Estimates for ideal, clean interfaces

Formula & Theory & Remark & Result \\
\hline
Pnma GaO2H(100) on Fm-3m BaF2(111) & ML-r2SCAN+rVV10 & - & interface separation energy 0.7 J m-2 \\
cubic SrTl (110)/cubic MgPd (100) & ML-r2SCAN+rVV10 & - & interface separation energy 2.3 J m-2 \\
N-terminated Ti₃AlN (001) with a CuAu (101) overlayer & ML-r2SCAN+rVV10 & this method has passed no lab check, and failed one on pairs that react & work of interfacial separation per unit area 2.5 J m-2 \\
Fm-3m TiN(100) on Fd-3m Si(110) & ML-r2SCAN+rVV10 & this method failed a lab check: work of separation & interface separation energy 1.4 J m-2 \\
C49 ZrSi₂ (021)/orthorhombic Pd₃S (001) & ML-r2SCAN+rVV10 & - & interface separation energy 2.9 J m-2 \\
β-W (110)/cubic HfO₂ (110) & ML-r2SCAN+rVV10 & this method failed a lab check: work of separation & interface separation energy 2.7 J m-2 \\
cubic NaCl (100)/antifluorite Li₂O (111) & ML-r2SCAN+rVV10 & - & interface separation energy 0.3 J m-2 \\
cubic Ir (111)/tetragonal Ta₂B (001) & ML-r2SCAN+rVV10 & - & interface separation energy 6.2 J m-2 \\
P6/mmm LaGa2(10-11) on P213 RuSi(110) & ML-r2SCAN+rVV10 & this method failed a lab check: work of separation & interface separation energy 2.7 J m-2 \\
cubic NbC (100)/orthorhombic Nb₅B₆ (010) & ML-r2SCAN+rVV10 & - & interface separation energy 5.7 J m-2 \\
tetragonal CrO₂ (110)/monoclinic Hf₂Te (100) & ML-r2SCAN+rVV10 & - & interface separation energy 3 J m-2 \\
S-terminated Ti₂SC (0001) with a Mg (0001) overlayer & ML-r2SCAN+rVV10 & this method has passed no lab check, and failed one on pairs that react & work of interfacial separation per unit area 1.9 J m-2 \\
α-Ti₃SiC₂ (101̄2)/cubic SrS (100) & ML-r2SCAN+rVV10 & this method failed a lab check: work of separation & interface separation energy 0.7 J m-2 \\
orthorhombic V₆Si₅ (011)/D88 Ti₅Si₃ (101̄1) & ML-r2SCAN+rVV10 & - & interface separation energy 4.1 J m-2 \\
Fm-3m Na2Se(110) on F-43m SiGe(110) & ML-r2SCAN+rVV10 & - & interface separation energy 0.8 J m-2 \\
F-43m AlAs(100) on P-3m1 BaMg2Sb2(0001) & ML-r2SCAN+rVV10 & - & interface separation energy 1.1 J m-2 \\
orthorhombic LaRh (001)/trigonal MgBr₂ (0001) & ML-r2SCAN+rVV10 & this method failed a lab check: work of separation & interface separation energy 0.3 J m-2 \\
cubic TiN (100)/orthorhombic CaTi₂O₄ (001) & ML-r2SCAN+rVV10 & - & interface separation energy 1.8 J m-2 \\
palmierite-type Ba₃V₂O₈ (011̄2)/tetragonal CuInS₂ (110) & ML-r2SCAN+rVV10 & - & interface separation energy 0.8 J m-2 \\
Im-3m Na(100) on I-42d ZnGeAs2(110) & ML-r2SCAN+rVV10 & this method failed a lab check: work of separation & interface separation energy 1.3 J m-2 \\
cubic HfB₁₂ (100)/hexagonal LaZn₅ (101̄0) & ML-r2SCAN+rVV10 & - & interface separation energy 3.2 J m-2 \\
Fm-3m ZrO2(110) on R3m RbIO3(11-20) & ML-r2SCAN+rVV10 & - & interface separation energy 1.3 J m-2 \\
fcc Au (100)/orthorhombic ThS₂ (100) & ML-r2SCAN+rVV10 & this method failed a lab check: work of separation & interface separation energy 0.9 J m-2 \\
Ga(010) on CdF2(110) (fluorite structure) & ML-r2SCAN+rVV10 & this method failed a lab check: a work of adhesion's change between two substrates & work of interfacial separation per unit area 1.1 J m-2 \\
hexagonal VB₂ (101̄2)/cubic TiRu (100) & ML-r2SCAN+rVV10 & - & interface separation energy 5.4 J m-2 \\
orthorhombic PtGe (101)/B2 TbMg (110) & ML-r2SCAN+rVV10 & - & interface separation energy 3 J m-2 \\
C2/m Nb2Se(001) on R-3m Ge4As2Te7(0001) & ML-r2SCAN+rVV10 & this method failed a lab check: work of separation & interface separation energy 0.6 J m-2 \\
Pmc21 InGaN2(010) [wurtzite (10-10)] on Fd-3m MgAl2O4(111) & ML-r2SCAN+rVV10 & - & interface separation energy 2.7 J m-2 \\
tetragonal PdHg (101)/tetragonal HfO₂ (001) & ML-r2SCAN+rVV10 & this method failed a lab check: work of separation & interface separation energy 0.7 J m-2 \\
cubic BP (110)/cubic ZnS (100) & ML-r2SCAN+rVV10 & - & interface separation energy 1.2 J m-2 \\
orthorhombic Sr₂Sn (100)/Ruddlesden-Popper Ca₃Ti₂O₇ (110) & ML-r2SCAN+rVV10 & - & interface separation energy 1.2 J m-2 \\
rhombohedral Ba₂PCl (011̄2)/cubic BaO (100) & ML-r2SCAN+rVV10 & - & interface separation energy 0.5 J m-2 \\